Estimated by a model fitted to DFT

- Si, C interstitial in charge state -1, diamond-cubic: ML-r2SCAN long-range migration barrier 0.62 eV
- 3C-SiC, complex of phosphorus in place of one silicon atom and a Li_i interstitial: ML-HSE06 binding energy (positive if they attract) (P_Si(+1) + Li_i(+1) → P_Si–Li_i(+2)) -0.53 eV